Compound & Space group & Case & Functional & Result \\
\hline
tetragonal Ni3VPt12 & P4/mmm & - & ML-r2SCAN & predicted VBM–CBM gap 0.0 eV \\
trigonal Ta3B & P-3m1 & B hopping between interstitial positions, path: the easiest & ML-r²SCAN on a learned potential's paths & migration barrier 1.1 eV \\